Surrogate-model predictions for real and hypothetical materials (not simulated directly):

BH₄In (P4₂/nmc, #137); ML-r²SCAN; conduction-band effective mass 0.53 mₑ
Li₂Mn₃S₈Zn (R-3m, #166); ML-r2SCAN+U; conduction-band effective mass 0.89 mₑ
F₆NaPdSr (C2, #5); ML-r²SCAN; conduction-band effective mass 16.9 mₑ
CuBi2O4 (P4/ncc); ML-r²SCAN; conduction-band effective mass 6.0 mₑ
Br₁₇C₂₁ClFIn₃O₂ (P1, #1); ML-r2SCAN+rVV10; conduction-band effective mass 3.3 mₑ
TlRu2VO6 (R-3m); ML-r2SCAN+U; conduction-band effective mass 3.9 mₑ
SrCuSi4O10 (P4/ncc); ML-r²SCAN; conduction-band effective mass 35 mₑ
Pd₃S₆Si₂ (R-3m, #166); ML-r2SCAN, over all directions; conduction-band effective mass 0.78 mₑ
Cs₃SbSe₄ (Pnma, #62); ML-r2SCAN+rVV10; conduction-band effective mass 0.84 mₑ
Ba₃BiO₆Sr (R-3, #148); ML-r²SCAN; conduction-band effective mass 1.43 mₑ
Al₃Ca₂O₆S₅Y₃ (Cm, #8); ML-r²SCAN; conduction-band effective mass 0.90 mₑ
AgF₂₀K₇Rh₄ (P-6m2, #187); ML-r²SCAN; conduction-band effective mass 6.8 mₑ
RaH₂As₂O₆·2H₂O (C222₁, #20); ML-r²SCAN; conduction-band effective mass 0.68 mₑ
ordered KI₀.₇₅Cl₀.₂₅ (Cmmm, #65); ML-r2SCAN+rVV10; conduction-band effective mass 0.38 mₑ
AuS₂Tl (P2₁/c, #14); ML-r2SCAN+rVV10; conduction-band effective mass 0.46 mₑ
CoCu₃F₁₀Rb₂ (P-1, #2); ML-r2SCAN+U; conduction-band effective mass 8.0 mₑ